Estimated by a model fitted to DFT

{"formula": "W5Si3(110) on a GaSb(110) substrate", "xc": "estimated r2SCAN+rVV10", "remark": "this method failed a lab check: work of separation", "ideal work of separation [J m⁻²]": 2.27}
{"formula": "Mg(0001) on a ZnAs2(100) substrate", "xc": "estimated r2SCAN+rVV10", "remark": "this method failed a lab check: work of separation", "ideal work of separation [J m⁻²]": 0.83}
{"formula": "Ni3P(100) on a ScRh3(100) substrate", "xc": "estimated r2SCAN+rVV10", "ideal work of separation [J m⁻²]": 3.93}
{"formula": "Sb(0001) on a Bi2Te2S(0001) substrate", "xc": "estimated r2SCAN+rVV10", "remark": "this method failed a lab check: work of separation", "ideal work of separation [J m⁻²]": 0.39}
{"formula": "Ru(0001)–ScB2(10−11) (aluminium diboride type) interface", "xc": "estimated r2SCAN+rVV10", "remark": "this method has passed no lab check, and failed one on pairs that react", "ideal work of separation [J m⁻²]": 4.17}
{"formula": "F-43m YPtSb(100) on P-4m2 InGaSb2(100) [zincblende (110)]", "xc": "estimated r2SCAN+rVV10", "ideal work of separation [J m⁻²]": 1.15}
{"formula": "P4/mmm PdHg(110) on Fm-3m Na2Se(110)", "xc": "estimated r2SCAN+rVV10", "remark": "this method failed a lab check: work of separation", "ideal work of separation [J m⁻²]": 0.68}
{"formula": "HfIr3(111) on an YbPd(111) substrate", "xc": "estimated r2SCAN+rVV10", "ideal work of separation [J m⁻²]": 3.22}
{"formula": "Nb3Se4(10-10) on a cubic CuI(110) substrate", "xc": "estimated r2SCAN+rVV10", "remark": "this method failed a lab check: work of separation", "ideal work of separation [J m⁻²]": 0.73}
{"formula": "Mg(0001) on a ZrRh3(100) substrate", "xc": "estimated r2SCAN+rVV10", "ideal work of separation [J m⁻²]": 3.62}
{"formula": "P-6m2 WC(10-10) on F-43m CuI(110)", "xc": "estimated r2SCAN+rVV10", "remark": "this method failed a lab check: work of separation", "ideal work of separation [J m⁻²]": 1.16}
{"formula": "RuAl2(001) on a Si2N2O(110) substrate", "xc": "estimated r2SCAN+rVV10", "ideal work of separation [J m⁻²]": 2.05}
{"formula": "Ni3Sn4(100) on an orthorhombic perovskite BaTiO3(100) substrate", "xc": "estimated r2SCAN+rVV10", "remark": "this method failed a lab check: work of separation", "ideal work of separation [J m⁻²]": 1.47}
{"formula": "FeAl3Si2(001) on a Nb3Te(100) substrate", "xc": "estimated r2SCAN+rVV10", "ideal work of separation [J m⁻²]": 3.49}
{"formula": "Re(0001) on Ti5Si3(10−10) (Mn5Si3 structure)", "xc": "estimated r2SCAN+rVV10", "remark": "this method has passed no lab check, and failed one on pairs that react", "ideal work of separation [J m⁻²]": 5.03}
{"formula": "CuAl2(101) on a LaCuOS(102) substrate", "xc": "estimated r2SCAN+rVV10", "remark": "this method failed a lab check: work of separation", "ideal work of separation [J m⁻²]": 1.24}
{"formula": "MnAs(10-10) on an Y3Ge4(001) substrate", "xc": "estimated r2SCAN+rVV10", "ideal work of separation [J m⁻²]": 1.61}
{"formula": "NbRh3(100) on a GaAs(110) substrate", "xc": "estimated r2SCAN+rVV10", "remark": "this method failed a lab check: work of separation", "ideal work of separation [J m⁻²]": 2.97}
{"formula": "Ni3Sn4(100) on a BaTe(100) substrate", "xc": "estimated r2SCAN+rVV10", "remark": "this method failed a lab check: work of separation", "ideal work of separation [J m⁻²]": 1.12}
{"formula": "YB6(110) on a LaCu2(10-11) substrate", "xc": "estimated r2SCAN+rVV10", "ideal work of separation [J m⁻²]": 3.14}
{"formula": "AgInSe2(101) on a CuInO2(01-12) substrate", "xc": "estimated r2SCAN+rVV10", "ideal work of separation [J m⁻²]": 0.66}
{"formula": "Sc(0001) on TaSi2(0001) (C40 structure)", "xc": "estimated r2SCAN+rVV10", "remark": "this method has passed no lab check, and failed one on pairs that react", "ideal work of separation [J m⁻²]": 3.98}
{"formula": "HfSi(210) on a LaN(100) substrate", "xc": "estimated r2SCAN+rVV10", "remark": "this method failed a lab check: work of separation", "ideal work of separation [J m⁻²]": 2.28}
{"formula": "RuAl(110)–ZrO2(001) (baddeleyite structure) interface", "xc": "estimated r2SCAN+rVV10", "remark": "this method failed a lab check: a work of adhesion's change between two substrates", "ideal work of separation [J m⁻²]": 1.81}
{"formula": "Pd16S7(110) on a CuInTe2(110) substrate", "xc": "estimated r2SCAN+rVV10", "remark": "this method failed a lab check: work of separation", "ideal work of separation [J m⁻²]": 1.53}
{"formula": "SrTl(100) on a ZrSe3(001) substrate", "xc": "estimated r2SCAN+rVV10", "remark": "this method failed a lab check: work of separation", "ideal work of separation [J m⁻²]": 1.82}
{"formula": "RhTe(10-10) on a Nb5Si3(110) substrate", "xc": "estimated r2SCAN+rVV10", "ideal work of separation [J m⁻²]": 2.75}
{"formula": "FeNi3(111) on a BaF2(111) substrate", "xc": "estimated r2SCAN+rVV10", "remark": "this method failed a lab check: work of separation", "ideal work of separation [J m⁻²]": 0.62}
{"formula": "TaN(10-10) (P-62m) on a Pd(111) substrate", "xc": "estimated r2SCAN+rVV10", "ideal work of separation [J m⁻²]": 4.3}
{"formula": "ZrSi2(021) on a Pb2ZrTiO6(100) [perovskite (110)] substrate", "xc": "estimated r2SCAN+rVV10", "remark": "this method failed a lab check: work of separation", "ideal work of separation [J m⁻²]": 1.7}
{"formula": "Ni(001) on Ti-ended Ti2GaC(0001) (211 MAX structure)", "xc": "estimated r2SCAN+rVV10", "remark": "this method has passed no lab check, and failed one on pairs that react", "ideal work of separation [J m⁻²]": 5.42}
{"formula": "Li(110)–TaN-terminated Ta2N(10−11) (ε-Fe2N type) interface", "xc": "estimated r2SCAN+rVV10", "remark": "this method has passed no lab check, and failed one on pairs that react", "ideal work of separation [J m⁻²]": 2.13}